Estimated by a model fitted to DFT

We ran ML-DFT-HSE06 on a pair made of arsenic replacing hafnium and lutetium replacing hafnium (As_{Hf}–Lu_{Hf}) in ferroelectric orthorhombic HfO2 and found that its pair binding energy (isolated defects minus complex) for As_{Hf}^{-} + Lu_{Hf}^{-} → (As_{Hf}-Lu_{Hf})^{2-} is 0.02 eV.
We ran ML-predicted DFT-HSE06 on a pair made of aluminum replacing copper and magnesium replacing copper (Al_{Cu}–Mg_{Cu}) in cubic Cu2O (Pn-3m) and found that its pair binding energy (isolated defects minus complex) for neutral pair from neutral constituents is -0.12 eV.
When In on Ga's site next to Nb on Ga's site in β-Ga2O3 (C2/m) is calculated with surrogate DFT-HSE06 (remark: shallow levels aren't counted), the donor ionization energy (+/0) is 0.59 eV.
When a pair made of boron replacing magnesium and an iron interstitial defect (B_{Mg}–Fe_{i}) in cubic MgO (Fm-3m) is calculated with ML-predicted DFT-HSE06, the pair binding energy (isolated defects minus complex) for B_{Mg}^{-} + Fe_{i}^{0} → (B_{Mg}-Fe_{i})^{-} is 2.48 eV.
When a pair made of manganese replacing aluminum and molybdenum replacing aluminum (Mn_{Al}–Mo_{Al}) in wurtzite AlN is calculated with estimated DFT-HSE06, the pair binding energy (isolated defects minus complex) for Mn_{Al}^{+} + Mo_{Al}^{2+} → (Mn_{Al}-Mo_{Al})^{3+} is -0.21 eV.
We ran surrogate DFT-HSE06 on a pair made of substitutional phosphorus and a cobalt interstitial defect (P_{C}–Co_{i}) in cubic diamond (C) and found that its pair binding energy (isolated defects minus complex) for P_{C}^{+} + Co_{i}^{+} → (P_{C}-Co_{i})^{2+} is -1.5 eV.
We ran ML-DFT-HSE06 on a pair made of niobium replacing beryllium and sulfur replacing oxygen (Nb_{Be}–S_{O}) in alpha-BeO and found that its pair binding energy (isolated defects minus complex) for Nb_{Be}^{-} + S_{O}^{0} → (Nb_{Be}-S_{O})^{-} is 1.2 eV.
We ran ML-DFT-HSE06 on a pair made of a carbon interstitial defect and a vanadium interstitial defect in cassiterite (SnO2) and found that its pair binding energy (isolated defects minus complex) for C_{i}^{2+} + vanadium_{i}^{+} → (C_{i}-vanadium_{i})^{3+} is 0.62 eV.
We ran ML-estimated DFT-HSE06 on a pair made of lithium replacing indium and zirconium replacing indium (Li_{In}–Zr_{In}) in c-In2O3 and found that its pair binding energy (isolated defects minus complex) for neutral pair from neutral constituents is 2.28 eV.
When a pair made of substitutional hydrogen and a chromium interstitial defect (H_{Si}–Cr_{i}) in c-Si is calculated with ML-predicted DFT-HSE06, the pair binding energy (isolated defects minus complex) for neutral pair from neutral constituents is 2.55 eV.
We ran ML-predicted DFT-HSE06 on a pair made of magnesium replacing yttrium and tungsten replacing yttrium (Mg_{Y}–W_{Y}) in bixbyite Y2O3 and found that its pair binding energy (isolated defects minus complex) for Mg_{Y}^{-} + W_{Y}^{3+} → (Mg_{Y}-W_{Y})^{2+} is 1.13 eV.
When Ba on Ti's site next to a vacancy of O in anatase TiO2 (I41/amd) is calculated with ML-estimated DFT-HSE06, the pair binding energy (isolated defects minus complex) for Ba_{Ti}^{2-} + Va_{O}^{2+} → (Ba_{Ti}-Va_{O})^{0} is 0.93 eV.
When molybdenum interstitial migration in zircon-type HfSiO4 (I4_1/amd) (q=+3) is calculated with ML-predicted DFT-r2SCAN, the migration barrier is 0.88 eV.
When a pair made of gallium replacing silicon and a potassium interstitial defect (Ga_{Si}–K_{i}) in 3C-SiC is calculated with ML-predicted DFT-HSE06, the pair binding energy (isolated defects minus complex) for E_F at midgap is 0.7 eV.
We ran surrogate DFT-HSE06 on a pair made of hafnium replacing silicon and a carbon interstitial defect (Hf_{Si}–C_{i}) in low quartz (SiO2) and found that its pair binding energy (isolated defects minus complex) for E_F at midgap is 0.7 eV.
We ran estimated DFT-r2SCAN on selenium interstitial migration in tetragonal ZrO2 (P4_2/nmc) (q=+2) and found that its migration barrier is 1.46 eV.
We ran ML-DFT-r2SCAN on arsenic interstitial migration in bulk 2H-WSe2 (P6_3/mmc) (q=-1) and found that its migration barrier is 1.13 eV.
We ran ML-estimated DFT-HSE06 on a pair made of tin replacing aluminum and titanium replacing aluminum (Sn_{Al}–Ti_{Al}) in theta-Al2O3 (C2/m) and found that its pair binding energy (isolated defects minus complex) for Sn_{Al}^{+} + Ti_{Al}^{+} → (Sn_{Al}-Ti_{Al})^{2+} is -0.49 eV.
We ran ML-predicted DFT-HSE06 on silver interstitial migration in α-quartz GeO2 (P3_121) (q=0) and found that its migration barrier is 0.23 eV.
When a pair made of magnesium replacing cerium and tungsten replacing cerium (Mg_{Ce}–W_{Ce}) in cubic CeO2 is calculated with estimated DFT-HSE06, the pair binding energy (isolated defects minus complex) for Mg_{Ce}^{0} + W_{Ce}^{2+} → (Mg_{Ce}-W_{Ce})^{2+} is 0.6 eV.
When a pair made of bromine replacing oxygen and silicon replacing oxygen (Br_{O}–Si_{O}) in rhombohedral LaAlO3 (R-3c) is calculated with surrogate DFT-HSE06, the pair binding energy (isolated defects minus complex) for E_F at the CBM is 0.79 eV.
We ran ML-predicted DFT-r2SCAN on Ti migration by the vacancy mechanism in TaN (P-6m2) (WC-type, on N's site, paired with a vacancy of N) and found that its migration barrier is 4.63 eV.
We ran ML-estimated DFT-HSE06 on a pair made of a lithium interstitial defect and a nitrogen interstitial defect (Li_{i}–N_{i}) in hexagonal La2O3 and found that its pair binding energy (isolated defects minus complex) for Li_{i}^{+} + N_{i}^{-} → (Li_{i}-N_{i})^{0} is 0.45 eV.
We ran estimated DFT-HSE06 on Mn on Ga's site next to Zr on Ga's site in wurtzite GaN (P63mc) and found that its pair binding energy (isolated defects minus complex) for Mn_{Ga}^{-} + Zr_{Ga}^{+} → (Mn_{Ga}-Zr_{Ga})^{0} is 0.61 eV.